Estimates for ideal, clean interfaces

BaAg$_2$ (011)/Ti$_2$AlN (0001) stack
functional: ML-estimated r2SCAN+rVV10
work per unit area to separate the interface into two free surfaces: 2.17 J/m²

P63mc CuI(10-10) on P21/m V2O5(001)
functional: ML-estimated r2SCAN+rVV10
work per unit area to separate the interface into two free surfaces: 0.35 J/m²

CoAl (110)/CuInS$_2$ (110) stack
functional: ML-estimated r2SCAN+rVV10
remark: this method failed a lab check: work of separation
work per unit area to separate the interface into two free surfaces: 1.68 J/m²

Ge$_2$Sb$_2$Te$_5$ (0001)/GdScO$_3$ (110) stack
functional: ML-estimated r2SCAN+rVV10
work per unit area to separate the interface into two free surfaces: 0.36 J/m²

Cd (0001)/TaSi$_2$ (0001)
functional: ML-estimated r2SCAN+rVV10
remark: this method has passed no lab check, and failed one on pairs that react
reversible work per unit area to separate the interface into two free surfaces: 1.88 J/m²

Pd (111)/CoSi (001)
functional: ML-estimated r2SCAN+rVV10
remark: this method has passed no lab check, and failed one on pairs that react
reversible work per unit area to separate the interface into two free surfaces: 3.81 J/m²

P63/mmc Mg(10-11) on Pm-3m MgAu(100)
functional: ML-estimated r2SCAN+rVV10
work per unit area to separate the interface into two free surfaces: 2.36 J/m²

Ti$_5$Te$_4$ (100)/Ni$_2$Si (001) stack
functional: ML-estimated r2SCAN+rVV10
work per unit area to separate the interface into two free surfaces: 1.58 J/m²

CaAg (001)/NbBO$_4$ (100) stack
functional: ML-estimated r2SCAN+rVV10
remark: this method failed a lab check: work of separation
work per unit area to separate the interface into two free surfaces: 1.82 J/m²

TiSe (10$\bar{1}$0)/Ti$_5$Se$_4$ (100) stack
functional: ML-estimated r2SCAN+rVV10
work per unit area to separate the interface into two free surfaces: 1.08 J/m²

Rb$_2$Se$_3$ (010)/cubic ZnS (110) stack
functional: ML-estimated r2SCAN+rVV10
work per unit area to separate the interface into two free surfaces: 0.29 J/m²

Re (0001)/NiGe (210)
functional: ML-estimated r2SCAN+rVV10
remark: this method has passed no lab check, and failed one on pairs that react
reversible work per unit area to separate the interface into two free surfaces: 3.21 J/m²

rock-salt NbN (100)/ThSe (100) stack
functional: ML-estimated r2SCAN+rVV10
work per unit area to separate the interface into two free surfaces: 1.28 J/m²

Li (110)/Zr$_5$Te$_4$ (110) stack
functional: ML-estimated r2SCAN+rVV10
work per unit area to separate the interface into two free surfaces: 1.05 J/m²

Fm-3m InTe(100) on Pm-3m KZnF3(100)
functional: ML-estimated r2SCAN+rVV10
remark: this method failed a lab check: work of separation
work per unit area to separate the interface into two free surfaces: 0.48 J/m²

Zr (0001)/TiSi (001) stack
functional: ML-estimated r2SCAN+rVV10
work per unit area to separate the interface into two free surfaces: 3.38 J/m²